Rough figures, taken from calculations and perturbed at random

## α-Al2O3, first-neighbour pair formed by the Y_Al substitutional defect and a single Al vacancy
approximate HSE06 results
remark: Y_Al–v_Al can rearrange into a lower defect
ε(0/-1) − E_V: 1.41 eV